Rough figures, taken from calculations and perturbed at random.

Question: For Te in place of Ge at the interface of GaAs on Ge(110) (1.46×10¹⁴ per cm²), what is the E_seg (from bulk Ge) in approximate HSE06? Answer: -0.35 eV.
The approximate HSE06 number for the three-dimensional migration energy of bromine diffusing interstitially in silicon (+1 charge state) (remark: The program warned of excitonic_instability at the lowest form or on the highest hop, so an electronic state may not be the lowest; At the highest saddle the closed shell isn't the lowest electronic state; If the spin changes on the way, to 2 unpaired electrons, the barrier in r2SCAN in the smaller cell could be as low as 1.60 eV) is about 2.23 eV.
For P migration by the interstitial mechanism in Y3Al5O12 (Ia-3d, garnet, charge +5), we find the approximate r²SCAN three-dimensional migration energy to be 3.3 eV.
For Mg on Ga's site next to a vacancy of P in zinc-blende GaP (F-43m), the metastable trap depth E_c − E_t (+/0) expected from approximate HSE06 is about 1.97 eV.
Q: What is the approximate HSE06 association energy (Fermi energy at the valence band edge, > 0 is attractive) for a complex of an interstitial fluorine atom and an interstitial fluorine atom (Fᵢ–Fᵢ) in zinc-blende Si₀.₅Ge₀.₅ (alloy with ordered site occupancy) (remark: F_i–F_i(0) can rearrange into a lower defect; F_i(+1) can rearrange into a lower defect; F_i can rearrange into a lower defect)? A: about 0.14 eV.
For a complex of hafnium on the zirconium site and carbon on the oxygen site (HfZr–CO) in m-zirconia, approximate PBE0 gives the trap level E_t − E_v (3+/+) as 3.5 eV.
For Ga on Si's site next to a vacancy of Si in 4H-SiC (P63mc) (remark: Ga_Si–v_Si(-4) may not be converged; Ga_Si–v_Si can rearrange into a lower defect; v_Si can rearrange into a lower defect), the association energy (Ga_{Si}⁻ + V_{Si}³⁻ -> (Ga_{Si}-V_{Si})⁴⁻, > 0 is attractive) at the approximate HSE06 level of theory is -1.3 eV.
At the approximate r²SCAN level, the E_seg (relative to bulk GaAs) for substitutional Mg on the Ga or In site at the In₀.₂₅Ga₀.₇₅As/GaAs(001) heterointerface (1.56 × 10¹⁴ atoms per square centimeter) is -0.2 eV.
Using approximate r2SCAN (VASP, relaxed), we find that the segregation energy E_seg from the bulk for the boron dopant occupying germanium site 3, surrounded by 4 Ti and 3 Si, in the film of an a-Ti₀.₅₀(Si,Ge)0.50-on-Si₀.₅Ge₀.₅ contact (wide sample 3) is -1.2 eV.
For reference, the approximate r2SCAN+rVV10 with HSE06 band edges E_v(Lu₂Sn₂O₇) - E_v(Cu₃VS₄) for Fd-3m Lu2Sn2O7(110) on P-43m Cu3VS4(110) is about -2.61 eV.
For a system consisting of carbon in platinum at 700 K, the approximate r²SCAN lowest site segregation energy ΔE_seg is -0.72 eV.
For a system consisting of As for Si in plane 2 (site 4, with 1 Ti and 4 Si as neighbours) at a contact of amorphous Ti0.62Si0.38 on Si, sample 2, the approximate r2SCAN (VASP, relaxed) segregation energy E_seg from the bulk is -0.2 eV.
